Estimated by a model fitted to DFT

tetragonal Cu₂CdSiTe₄(001) on a SiC(100) [F4̄3m] substrate was studied in ML-predicted r2SCAN+rVV10, where its W_sep equals 2.22 J/m2.
Within ML-predicted r2SCAN+rVV10, tetragonal NbAs(103) on a monoclinic TaSb₂(101̄) substrate is found to have a W_sep of 0.95 J/m2.
cubic ScSe(100) on an orthorhombic PbCl₂(001) substrate was studied in ML-predicted r2SCAN+rVV10 (remark: this method failed a lab check: work of separation), where its W_sep equals 0.52 J/m2.
Within ML-predicted r2SCAN+rVV10, Cmcm SrSn(010) on Fm-3m CoSi2(111) is found to have a W_sep of 1.45 J/m2.
Within ML-predicted r2SCAN+rVV10, tetragonal BaSe₃(100) on a cubic SrS(100) substrate is found to have a W_sep of 0.39 J/m2.
Within ML-predicted r2SCAN+rVV10, orthorhombic CaNb₂O₄(011) on a hexagonal BN(0001) substrate is found to have a W_sep of 0.61 J/m2.
monoclinic Ir₄Si₅(001) on a tetragonal Mn₂Au(001) substrate was studied in ML-predicted r2SCAN+rVV10, where its W_sep equals 3.54 J/m2.
Pm-3m ThTe(110) on R-3m NaHoS2(10-14) was studied in ML-predicted r2SCAN+rVV10 (remark: this method failed a lab check: work of separation), where its W_sep equals 1.13 J/m2.
Within ML-predicted r2SCAN+rVV10, Pm-3m LaZn(110) on I41/a SrWO4(001) (remark: this method failed a lab check: work of separation) is found to have a W_sep of 0.95 J/m2.
Within ML-predicted r2SCAN+rVV10, α-MoGe₂(001) on an orthorhombic CaAg(010) substrate is found to have a W_sep of 2.07 J/m2.
Within ML-predicted r2SCAN+rVV10, hexagonal VP(101̄0) on a fcc Al(110) substrate is found to have a W_sep of 2.11 J/m2.
the TiN(001)/Mn5Si3-structured Ti₅Si₃(101̄0) interface was studied in ML-predicted r2SCAN+rVV10 (remark: this method has passed no lab check, and failed one on pairs that react), where its W_sep equals 1.9 J/m2.
F-43m BeTe(110) on C2/m Al2O3(100) was studied in ML-predicted r2SCAN+rVV10, where its W_sep equals 0.27 J/m2.
Within ML-predicted r2SCAN+rVV10, β-Mo₂N(001) on an orthorhombic LaYO₃(001) substrate (remark: this method failed a lab check: work of separation) is found to have a W_sep of 1.59 J/m2.
cubic CeO₂(110) on a cubic Rb₂O(110) substrate was studied in ML-predicted r2SCAN+rVV10, where its W_sep equals 1.11 J/m2.
Pnma SrZnO2(001) on P-3m1 TiS2(0001) was studied in ML-predicted r2SCAN+rVV10, where its W_sep equals 0.61 J/m2.
Within ML-predicted r2SCAN+rVV10, cubic LaS(100) on a CaFe2O4-type SrIn₂O₄(100) substrate (remark: this method failed a lab check: work of separation) is found to have a W_sep of 2.23 J/m2.
Within ML-predicted r2SCAN+rVV10, trigonal Ti₂O(101̄0) on a cubic Li₂AgSb(110) substrate (remark: this method failed a lab check: work of separation) is found to have a W_sep of 2.29 J/m2.
C49 ZrSi₂(010) on a trigonal CaMg₂As₂(0001) substrate was studied in ML-predicted r2SCAN+rVV10 (remark: this method failed a lab check: work of separation), where its W_sep equals 1.71 J/m2.
tetragonal SmSF(001) on a cubic AgBr(110) substrate was studied in ML-predicted r2SCAN+rVV10, where its W_sep equals 0.71 J/m2.
Cmcm YSi(111) on P63/mmc MoS2(0001) was studied in ML-predicted r2SCAN+rVV10 (remark: this method failed a lab check: work of separation), where its W_sep equals 0.69 J/m2.
Within ML-predicted r2SCAN+rVV10, Fd-3m ZrW2(110) on P213 RuSi(110) (remark: this method failed a lab check: work of separation) is found to have a W_sep of 4.92 J/m2.
Within ML-predicted r2SCAN+rVV10, hexagonal Dy(0001) on a tetragonal LuPO₄(100) substrate (remark: this method failed a lab check: work of separation) is found to have a W_sep of 1.32 J/m2.
P21/m HfTe3(001) on Fd-3m Ge(110) was studied in ML-predicted r2SCAN+rVV10 (remark: this method failed a lab check: work of separation), where its W_sep equals 0.61 J/m2.